# Surrogate-model predictions for possibly hypothetical materials

With ML-r²SCAN, we obtain for Ni2ZnMn5 (P1) a states at Fermi level with spin-orbit coupling of 0.518 per eV per atom.